Estimates from a network trained on simulations (not first-principles results)

Task: estimate the ML-r2SCAN result for Ba₃Hf₃O₆(BO₃)₂ in P6̄2m, No. 189.
Answer: electronic part of the relative permittivity at the r²SCAN level 3.72

Q: What does ML-HSE06 give for the At self-interstitial in GeH₂At₂ in C2/m, No. 12 (remark: further charges may be stable)?
A: The (0/+) level relative to the valence band maximum is 1.00 eV.

Task: estimate the ML-r²SCAN+rVV10 with HSE06 band edges result for PbI₂ monolayer in contact with Sb(0001) (remark: this method failed a lab check).
Answer: φ_Bn 0.06 eV

Q: What does ML-r²SCAN+rVV10 with HSE06 band edges give for Im-3m W(110) on Pnma Rb2ZnCl4(010) (remark: this method failed a lab check)?
A: The φ_Bn is 1.71 eV.